Machine-learning estimates, not calculations

## monoclinic ZrO2, N interstitial beside C substituting for O
ML-predicted HSE06 results
binding energy of the pair in charge state +1: 3.46 eV

## α-quartz SiO2, Ag_Si-Li_i complex
ML-HSE06 results
binding energy at E_F = the valence band's top: 0.18 eV

## zinc-blende BAs, Si on the B site paired with a Co interstitial
ML-HSE06 results
binding energy (positive if they attract) (Si_B(+1) + Co_i(+1) → Si_B–Co_i(+2)): -0.55 eV

## HfO2 (space group Pca21), Li in place of one Hf atom next to W on the Hf site
ML-predicted HSE06 results
neutral-state association energy: 4.6 eV

## InGaZnO4 (space group P2/m), N on the O sublattice with Si occupying one In site as its nearest neighbour, an ordered alloy
ML-estimated HSE06 results
stabilization energy of the pair in N_O(+2) + Si_In(+1) → N_O–Si_In(+3): 0.38 eV

## α-Al2O3, first-neighbour pair formed by a single N atom replacing O and one Nb atom in place of a host Al atom
ML-estimated HSE06 results
binding energy for E_F pinned at mid-gap: 1.81 eV

## Si-I, substitutional Pd on the Si site as a nearest neighbour of a single F interstitial
ML-HSE06 results
binding energy with the Fermi level at mid-gap: 0.81 eV

## cubic Sc2O3, Al_Sc-Ca_Sc pair
ML-predicted HSE06 results
pair binding energy (Al_Sc(+1) + Ca_Sc(0) → Al_Sc–Ca_Sc(+1)): 0.84 eV

## β-Ga2O3, nearest-neighbour pair of an interstitial Na atom and substitutional C on the O site
estimated HSE06 results
E_B (neutral): 0.74 eV

## bixbyite In2O3, nearest-neighbour configuration of P substituting for In and Mg occupying one In site
ML-predicted HSE06 results
binding energy for Mg_In(0) + P_In(+2) → Mg_In–P_In(+2): 0.75 eV

## wurtzite ZnO, nearest-neighbor pair of a Na atom occupying a Zn site and a K atom occupying a Zn site
surrogate HSE06 results
reaction energy gain for K_Zn(+1) + Na_Zn(-1) → K_Zn–Na_Zn(0): 0.77 eV

## wurtzite AlN, arsenic atom occupying a nitrogen site next to an arsenic atom occupying a nitrogen site
ML-predicted HSE06 results
binding energy (positive if they attract) (As_N(0) + As_N(+1) → As_N–As_N(+1)): 0.76 eV